Surrogate-model predictions

P63/mmc Ru(0001)/Fm-3m Cu(100) interface | surrogate r2SCAN+rVV10 | work of separation W_sep 3.9 J/m²
Pnma Cr3C2(001) on P63/mmc Ti3AlC2(0001) | surrogate r2SCAN+rVV10 | work of separation W_sep 4.9 J/m²
R-3m NaInSe2(10-14) on Fm-3m LiCl(100) | surrogate r2SCAN+rVV10 | work of separation W_sep 0.3 J/m²
Tl(0001) on Bi2O3(010) (bismite structure) | surrogate r2SCAN+rVV10 (remark: this method failed a lab check: a work of adhesion's change between two substrates) | work of separation W_sep 0.5 J/m²
Fd-3m C(111) on P63/mmc WS2(0001) | surrogate r2SCAN+rVV10 | work of separation W_sep 0.6 J/m²
Ba(110) on SiO2(001) (α-cristobalite structure) | surrogate r2SCAN+rVV10 (remark: this method failed a lab check: a work of adhesion's change between two substrates) | work of separation W_sep 2.7 J/m²
I4/mmm NbPd3(001)/P63/mmc RhTe(10-10) interface | surrogate r2SCAN+rVV10 | work of separation W_sep 3.3 J/m²
Pm-3m YbIn(100) on Fm-3m YSe(100) | surrogate r2SCAN+rVV10 | work of separation W_sep 1.3 J/m²
Cmcm NiB(010)/I41/amd HfSiO4(110) interface | surrogate r2SCAN+rVV10 (remark: this method failed a lab check: work of separation) | work of separation W_sep 0.8 J/m²
Nb2O5(111) with a La(111) overlayer | surrogate r2SCAN+rVV10 (remark: this method failed a lab check: a work of adhesion's change between two substrates) | work of separation W_sep 2.6 J/m²
corundum-structured Ga2O3(0001) with an Al(001) overlayer | surrogate r2SCAN+rVV10 (remark: this method failed a lab check: a work of adhesion's change between two substrates) | work of separation W_sep 1.6 J/m²
F-43m ErAuSn(110) on Fm-3m K2S(111) | surrogate r2SCAN+rVV10 | work of separation W_sep 0.6 J/m²